Estimates for ideal, clean interfaces

When P63/mmc Ru(10-11) on P-31m CaSb2O6(11-20) is calculated with estimated r²SCAN+rVV10 (remark: this method failed a lab check: work of separation), the work of interfacial separation is 2.82 J m⁻².

When cubic yttrium phosphide (100)/tetragonal dicobalt boride (101) is calculated with estimated r²SCAN+rVV10, the work of interfacial separation is 2.57 J m⁻².